MgPt4Ni2Al (space group R-3m) / ML-DFT (r2SCAN) / compression modulus 199 GPa